# Machine-learning estimates for possibly hypothetical materials

Co3 S5 Ti1 (space group #82) was studied in ML-r2SCAN+rVV10, where its predicted band gap equals 0.25 eV.
Within ML-DFT (r2SCAN), the Al1 As1 Sr1 (010) surface (space group #62) is found to have a surface energy of 0.67 J/m².
Within ML-DFT (r2SCAN), the Cu1 O5 Sr1 Te1 (001) surface (space group #15) is found to have a surface energy of 0.89 J/m².
Sr11In4SN (space group P2/m) was studied in ML-DFT (r2SCAN), where its mean linear thermal expansion at 300 K equals 16.5 ppm/K.
Within ML-DFT (r2SCAN), the In1 O13 Rh12 Sb10 (101) surface (space group #1) is found to have an adsorption energy of OH by r2SCAN of -0.27 eV.
amorphous Zr80Mg12Sr8 oxynitride with 32% N was studied in ML-r2SCAN+rVV10 (remark: a learned potential made the glass), where its Young's modulus equals 132 GPa.
Within an ML model of the study of adsorption in HSE06+D4 (starting from r2SCAN's structures), the Ag3 S4 Ti1 (331) surface (space group #215) is found to have an adsorption energy of H by HSE06+D4 of -0.80 eV.
Within ML-DFT (r2SCAN), a film of crystalline IrRu on HfO2 (remark: a learned potential made the glass; this method failed a lab check) is found to have an effective work function of 4.79 eV.
a film of Lu3Os on HfO2 was studied in ML-DFT (r2SCAN) (remark: a learned potential made the glass), where its unrelaxed work of separation equals 3.59 J/m².
the hexagonal Pt2B(0001)/tetragonal CaHI(001) interface was studied in ML-r2SCAN+rVV10 (remark: this method failed a lab check), where its work of separation equals 0.51 J/m².
N3 W1 Y1 (space group #26) was studied in ML-DFT (r2SCAN), where its predicted band gap equals 1.58 eV.
Within ML-PBEsol+U, Mo2 O8 W1 (space group #2) (remark: without LO-TO splitting) is found to have a highest zone-center phonon of 950 cm⁻¹.